Machine-learning estimates (not calculations).

We ran ML-r2SCAN+rVV10 on a C<sub>6</sub>H<sub>4</sub>BO<sub>2</sub>Br(010) slab (C2/c, #15) (from the bulk band edges) and found that its ionization energy is 6.00 eV.

We ran ML-r2SCAN+rVV10 on the Ba9Al2BiAs7(103) surface (P21/m) (from the bulk band edges) and found that its ionization energy is 2.76 eV.

When a VCu<sub>2</sub>RbSe<sub>2</sub>S<sub>2</sub>(011) slab (Ama2, #40) (from the bulk band edges) is calculated with ML-r2SCAN meta-GGA, the ionization energy is 4.30 eV.

We ran ML-r2SCAN meta-GGA on a W<sub>4</sub>Sc<sub>2</sub>O<sub>15</sub>(100) slab (P-1, #2) (from the bulk band edges) and found that its ionization energy is 8.51 eV.

When a W<sub>7</sub>Te<sub>2</sub>S<sub>12</sub>(001) slab (Cm, #8) (from the bulk band edges) is calculated with ML-r2SCAN meta-GGA, the ionization energy is 5.03 eV.

We ran ML-r2SCAN+U on the (011) surface of Ni2CoTeO6 (P21/c) (from the bulk band edges) and found that its ionization energy is 6.29 eV.

We ran ML-r2SCAN meta-GGA on the (210) surface plane of lanthanum nitride (LaN) (Fm-3m, #225) (from the bulk band edges) and found that its ionization energy is 2.61 eV.

When an AgGd<sub>2</sub>RbS<sub>4</sub>(001) slab (Cmcm, #63) (from the bulk band edges) is calculated with ML-HSE06 hybrid DFT, the ionization energy is 5.24 eV.

We ran ML-r2SCAN meta-GGA on a VNa<sub>3</sub>OSe<sub>3</sub>(100) slab (Cmc2<sub>1</sub>, #36) (from the bulk band edges) and found that its ionization energy is 5.30 eV.

When the (100) surface of BrOF3 (P212121) (from the bulk band edges) is calculated with ML-r2SCAN+rVV10, the ionization energy is 8.57 eV.

When the (001) surface of BaZr(PO4)2 (C2/m) (from the bulk band edges) is calculated with ML-HSE06 hybrid DFT, the ionization energy is 5.44 eV.

We ran ML-r2SCAN meta-GGA on a Sc<sub>2</sub>OSe<sub>2</sub>(22-1) slab (C2/m, #12) (from the bulk band edges) and found that its ionization energy is 5.61 eV.

We ran ML-r2SCAN meta-GGA on a Be<sub>3</sub>CaO<sub>4</sub>(031) slab (Ama2, #40) (from the bulk band edges) and found that its ionization energy is 5.98 eV.

We ran ML-HSE06 hybrid DFT on the (001) surface of Ba2CaTi3O9 (Cmm2) (from the bulk band edges) and found that its ionization energy is 5.57 eV.

We ran ML-r2SCAN meta-GGA on a Sr<sub>2</sub>O<sub>5</sub>Se(010) slab (C2/m, #12) (from the bulk band edges) and found that its ionization energy is 5.58 eV.

When a La<sub>3</sub>WO<sub>9</sub>B(11-20) slab (P6<sub>3</sub>, #173) (from the bulk band edges) is calculated with ML-r2SCAN meta-GGA, the ionization energy is 5.26 eV.

When the (101) surface of NaCrHfS4 (Imma) (from the bulk band edges) is calculated with ML-r2SCAN meta-GGA, the ionization energy is 4.40 eV.

When a Rb<sub>2</sub>CdC<sub>2</sub>O<sub>6</sub>(10-10) slab (R-3m, #166) (from the bulk band edges) is calculated with ML-HSE06 hybrid DFT, the ionization energy is 5.93 eV.

When a MgAg<sub>2</sub>SiO<sub>4</sub>(010) slab (Pc, #7) (from the bulk band edges) is calculated with ML-HSE06 hybrid DFT, the ionization energy is 6.78 eV.

When a Nb<sub>2</sub>BiO<sub>7</sub>(1-10) slab (P-1, #2) (from the bulk band edges) is calculated with ML-r2SCAN+rVV10, the ionization energy is 7.22 eV.

When an AcSeO<sub>3</sub>Cl(001) slab (Pnma, #62) (from the bulk band edges) is calculated with ML-r2SCAN meta-GGA, the ionization energy is 7.01 eV.

When a Ca<sub>2</sub>BaSb<sub>2</sub>(01-11) slab (P-3m1, #164) (from the bulk band edges) is calculated with ML-r2SCAN+rVV10, the ionization energy is 3.76 eV.

We ran ML-r2SCAN+rVV10 on the (151) surface of CuB2N3 (Cmcm) (from the bulk band edges) and found that its ionization energy is 5.30 eV.

When a N<sub>10</sub>H<sub>4</sub>O<sub>4</sub>Ba(101) slab (P-1, #2) (from the bulk band edges) is calculated with ML-r2SCAN+rVV10, the ionization energy is 6.69 eV.